Rough figures, taken from calculations and perturbed at random

Q: What does approximate HSE06 give for the 0 state of vacancy-mediated In_Si (V_Si partner) in Si (Fd-3m) (diamond-cubic, unpaired electrons: 1)?
A: The migration barrier (in all three dimensions) is 2.49 eV.

Task: estimate the approximate HSE06 result for nitrogen at an oxygen site next to a missing aluminum atom in alpha-Al2O3 (remark: N_O–v_Al(+1) can rearrange into a lower defect; N_O–v_Al can rearrange into a lower defect).
Answer: transition level above valence band (+1/0) 1.91 eV

Q: What does approximate HSE06 give for the nearest-neighbour configuration of the Cl_O substitutional defect and a vacancy on the O sublattice in monoclinic ZrO2 (P21/c) (remark: Cl_O–v_O(+5) may not be converged; the host may rearrange around Cl_O(+3))?
A: The binding energy for Cl_O(+3) + v_O(+2) → Cl_O–v_O(+5) is -0.01 eV.

Q: What does approximate HSE06 give for C on O's site next to Mg on Hf's site in polar orthorhombic HfO2?
A: The pair binding energy at total charge +1 is 2.67 eV.

Task: estimate the approximate HSE06 result for the Si_Ga-V_Ga complex in wurtzite GaN (P63mc).
Answer: binding energy (positive if they attract) (Fermi level at the valence band's top) -0.5 eV

Task: estimate the approximate HSE06 result for Re substituting for W immediately neighbouring Cl at a site normally held by Se in 2H-WSe2 (remark: the donor level of Re_W is probably too deep).
Answer: stabilization energy of the pair in Cl_Se(0) + Re_W(0) → Cl_Se–Re_W(0) 1.14 eV

Task: estimate the approximate HSE06 result for As on interstitial sites [-1] in hexagonal La2O3 (remark: The lowest form's or the saddle's largest moves, in the smaller cell and then in HSE06, add up to over 0.8 Å, so HSE06's value is less sure).
Answer: diffusion barrier (within the (0 0 1) plane) 0.56 eV

Q: What does approximate HSE06 give for O in place of one C atom in 3C-SiC (F-43m)?
A: The location of ε(+1/0) above the valence band edge is 2.15 eV.

Task: estimate the approximate HSE06 result for Ga on Zn's site next to Sn on Ga's site in InGaZnO4 (P2/m) (an ordered alloy).
Answer: binding energy (positive if they attract) (between neutral defects) -1.3 eV

Task: estimate the approximate HSE06 result for Sn occupying one Zn site with substitutional Li on the Zn site as its nearest neighbour in wurtzite ZnO (remark: at or just beyond a band edge in HSE06).
Answer: +1/0 level relative to the VBM 3.03 eV

Task: estimate the approximate HSE06 result for the Na_Ca-V_Ca complex in fluorite CaF2 (remark: Na_Ca–v_Ca(-3) may not be converged).
Answer: binding energy with the Fermi level at mid-gap -0.85 eV

Q: What does approximate r2SCAN give for interstitially diffusing W with charge +4 in In2O3 (bixbyite) (remark: In r2SCAN a form with the displaced host atom further from the guest, or the host further rearranged, lies up to 1.2 eV below the lowest compact form; If the spin changes on the way, to 2 unpaired electrons, the barrier in r2SCAN could be as low as 1.58 eV; If the spin changes on the way, to 2 unpaired electrons, the barrier in HSE06 could be as low as 1.50 eV)?
A: The diffusion barrier (in all three dimensions) is 1.83 eV.

Task: estimate the approximate r2SCAN result for Hf migration by the interstitial mechanism in SiO2 (P3221) (α-quartz, charge +2) (remark: The lowest form's or the saddle's largest moves, in the smaller cell and then in HSE06, add up to over 0.8 Å, so HSE06's value is less sure; At the highest saddle the closed shell isn't the lowest electronic state).
Answer: migration barrier (along [0 0 1]) 1.29 eV

Task: estimate the approximate HSE06 result for Al on Zn's site next to Li on Zn's site in zinc-blende ZnSe (F-43m).
Answer: binding energy when E_F lies at the valence band's top 0.44 eV

Task: estimate the approximate HSE06 result for yttrium at an aluminum site paired with a hydrogen interstitial in wurtzite AlN.
Answer: reaction energy gain for Y_Al(0) + H_i(+1) → Y_Al–H_i(+1) 0.53 eV

Task: estimate the approximate r2SCAN result for As migration by the interstitial mechanism in BN (P63/mmc) (hexagonal, charge -1).
Answer: diffusion barrier (within the (0 0 1) plane) 0.17 eV